* rhombohedral intermetallic Ni$_{3}$NbZr$_{8}$ [R3m]: ML-r2SCAN ħω_p 2.2 eV